Q: What does ML-r2SCAN give for Li₈Pd₂Zn (C2/m)?
A: The energy of the lowest-lying plasmon is 9 eV.